# Machine-learning estimates for materials that may not exist

Crystal, Symmetry, System, Functional, Remark, E(0/−) - E_VBM [eV]
Bi6SeO12, "R-3, #148", Ga_{Bi}, ML-r²SCAN with HSE06 band edges, further charges may be stable, 2.5
Cu2AgPS4, "Pmn21, #31", N_{S}, ML-HSE06, further charges may be stable, 0.3